Approximate values from a learned model for materials that may not exist:

Calculations on As and Te on each other's sites in Li40Te5As6P4 in Pmna (charge: 0) with ML-r2SCAN+rVV10 yield an antisite pair formation energy (nearby sites) of 0.04 eV.

Calculations on Ni and Ga on each other's sites in Pr9Mg3Sc2Ga2Ni3 in Cm (charge: 0) with ML-r2SCAN yield an antisite pair formation energy (nearby sites) of 0.38 eV.